Rough figures, taken from calculations and perturbed at random

Q: What does approximate HSE give for a complex of a Na-for-Mg substitution and a Mg vacancy defect in rock-salt magnesium oxide?
A: The pairing energy (energy cost of separating the pair) for Fermi level at the valence band maximum is 0.57 eV.

Q: What does approximate HSE give for Al on Ga's site next to interstitial N in wurtzite GaN in P63mc?
A: The pairing energy (energy cost of separating the pair) for Al_Ga⁰ + N_i³⁺ -> (Al_Ga–N_i)³⁺ is 0.32 eV.

Task: estimate the approximate HSE result for a complex of a F-for-O substitution and a Hf-for-Si substitution in alpha-quartz silica in P3221 (remark: the host may rearrange around F_O(0)).
Answer: pairing energy (energy cost of separating the pair) for neutral pair from neutral constituents 1.47 eV

Task: estimate the approximate HSE result for a complex of a N-for-O substitution and an O vacancy defect in rhombohedral lanthanum aluminate in R-3c (remark: N_O–v_O(+5) may not be converged).
Answer: pairing energy (energy cost of separating the pair) for N_O³⁺ + Vac_O²⁺ -> (N_O–Vac_O)⁵⁺ -0.61 eV

Task: estimate the approximate HSE result for N on O's site next to Y on Al's site in alpha-Al2O3 in R-3c.
Answer: pairing energy (energy cost of separating the pair) for N_O⁰ + Y_Al⁰ -> (N_O–Y_Al)⁰ 0.17 eV

Task: estimate the approximate HSE result for a hafnium–oxygen divacancy in ferroelectric orthorhombic hafnium oxide (remark: the host may rearrange around v_Hf–v_O(0); v_Hf(0) can rearrange into a lower defect; the host may rearrange around v_Hf(0); v_Hf can rearrange into a lower defect).
Answer: pairing energy (energy cost of separating the pair) for neutral pair from neutral constituents 6.66 eV

Task: estimate the approximate HSE result for F on O's site next to interstitial H in HfSiO4 in I41/amd.
Answer: pairing energy (energy cost of separating the pair) for F_O⁺ + H_i⁺ -> (F_O–H_i)²⁺ -0.69 eV

Q: What does approximate HSE give for F on O's site next to Ga on Ge's site in rutile GeO2 in P42/mnm?
A: The pairing energy (energy cost of separating the pair) for neutral pair from neutral constituents is 4.12 eV.

Task: estimate the approximate HSE result for a complex of a N-for-O substitution and a H interstitial defect in IGZO in P2/m (modeled as an ordered alloy).
Answer: pairing energy (energy cost of separating the pair) for neutral pair from neutral constituents 2.55 eV

Task: estimate the approximate HSE result for a complex of a La-for-Zr substitution and a La-for-Zr substitution in zircon-type ZrSiO4.
Answer: pairing energy (energy cost of separating the pair) for La_Zr⁺ + La_Zr⁺ -> (La_Zr–La_Zr)²⁺ -0.12 eV

Q: What does approximate HSE give for a complex of a C-for-B substitution and a N-on-B antisite defect in h-boron nitride?
A: The pairing energy (energy cost of separating the pair) for Fermi level in the middle of the gap is -0.29 eV.

Task: estimate the approximate HSE result for N on O's site next to W on Hf's site in HfZrO4 in Pc (an ordered alloy) (remark: some electrons of N_O–W_Hf(-4) may be the host's own; some electrons of W_Hf(-3) may be the host's own; a level of N_O–W_Hf may be missing).
Answer: pairing energy (energy cost of separating the pair) for N_O⁻ + W_Hf³⁻ -> (N_O–W_Hf)⁴⁻ -0.24 eV